A fitted model's guesses for known or invented materials (not first-principles results)

At the ML-r²SCAN+rVV10 level, non-crystalline SnO2-ZnO-HfO2-Ga2O3 (molar ratio 63.6:22.6:11.3:2.6) (remark: a learned potential made the glass) shows a modulus of elasticity in tension of 126 GPa.

At the ML-DFT-r2SCAN level, the tantalum vanadium copper germanide Ta2VCuGe2 (#164) shows an estimated band gap of 0.0 eV.

At the ML-r²SCAN+rVV10 level, monolayer HfS2 on VN(100) shows an unrelaxed work of adhesion of 0.8 J m⁻².

According to ML-DFT-r2SCAN, the La-Pd-Ag compound La4Pd2Ag5 (#10) has a free-carrier plasma frequency of 3.1 eV.